Machine-learning estimates, not calculations

4H-CSi [P6<sub>3</sub>mc], vacancy-mediated Bi diffusion on the Si sublattice, +3 charge state; ML-r2SCAN; migration barrier 6.15 eV
θ-Al<sub>2</sub>O<sub>3</sub> [C2/m], Mn<sub>i</sub> migration, +3 charge state; surrogate r2SCAN; migration barrier 0.9 eV
wurtzite BeO [P6<sub>3</sub>mc], vacancy-mediated S diffusion on the O sublattice, -2 charge state; ML-estimated r2SCAN; migration barrier 5.51 eV
fluorite-type CoSi<sub>2</sub> [Fm-3m], vacancy-mediated S diffusion on the Si sublattice; estimated r2SCAN; migration barrier 1.64 eV
polar orthorhombic HfO<sub>2</sub> [Pca2<sub>1</sub>], Ba<sub>i</sub> migration, +2 charge state; estimated HSE06; migration barrier 1.94 eV
orthorhombic NiSi [Pnma], vacancy-mediated Ge diffusion on the Si sublattice; ML-r2SCAN; migration barrier 1.61 eV
bixbyite O<sub>3</sub>Y<sub>2</sub> [Ia-3], Bi<sub>i</sub> migration, +5 charge state; ML-estimated r2SCAN; migration barrier 2.27 eV
zincblende SeZn [F-43m], Si<sub>i</sub> migration, +1 charge state; surrogate r2SCAN; migration barrier 0.74 eV
Au [Fm-3m], K migration by the vacancy mechanism, fcc, on Au's site, paired with a vacancy of Au; estimated r2SCAN; migration barrier 1.45 eV
cuprite Cu<sub>2</sub>O [Pn-3m], Mo<sub>i</sub> migration, +2 charge state; estimated r2SCAN; migration barrier 1.07 eV
fcc Ag [Fm-3m], vacancy-mediated S diffusion on the Ag sublattice; surrogate r2SCAN; migration barrier 0.69 eV
Ge [Fd-3m], Mn migration by the interstitial mechanism, diamond-cubic, charge 0; surrogate HSE06; migration barrier 0.32 eV
zincblende TeZn [F-43m], vacancy-mediated W diffusion on the Zn sublattice, +2 charge state; estimated r2SCAN; migration barrier 1.84 eV
orthorhombic F<sub>3</sub>Y [Pnma], Br<sub>i</sub> migration, +1 charge state; surrogate r2SCAN; migration barrier 0.88 eV
Si3N4 [P63/m], Mn migration by the interstitial mechanism, β-phase, charge +3; ML-r2SCAN; migration barrier 0.24 eV
ZrO2 [P42/nmc], Al migration by the interstitial mechanism, tetragonal, charge +1; ML-predicted HSE06; migration barrier 1.8 eV
rhombohedral LiO<sub>3</sub>Ta [R3c], Zr<sub>i</sub> migration, +2 charge state; estimated r2SCAN; migration barrier 2.24 eV
wurtzite GaN [P6<sub>3</sub>mc], Cl<sub>i</sub> migration, +3 charge state; surrogate HSE06; migration barrier 1.6 eV
orthorhombic N<sub>2</sub>OSi<sub>2</sub> [Cmc2<sub>1</sub>], Ti<sub>i</sub> migration, neutral; ML-r2SCAN; migration barrier 0.72 eV
zincblende SZn [F-43m], vacancy-mediated Se diffusion on the S sublattice, neutral; ML-predicted r2SCAN; migration barrier 2.71 eV
α-quartz O<sub>2</sub>Si [P3<sub>2</sub>21], Nb<sub>i</sub> migration, +1 charge state; ML-r2SCAN; migration barrier 1.17 eV
wurtzite AlN [P6<sub>3</sub>mc], Sb<sub>i</sub> migration, +3 charge state; ML-estimated r2SCAN; migration barrier 2.14 eV
Sc2O3 [Ia-3], Mo migration by the vacancy mechanism, bixbyite, on Sc's site, paired with a vacancy of Sc, charge 0; surrogate r2SCAN; migration barrier 3.23 eV
α-quartz GeO<sub>2</sub> [P3<sub>1</sub>21], vacancy-mediated I diffusion on the O sublattice, +1 charge state; ML-HSE06; migration barrier 3.78 eV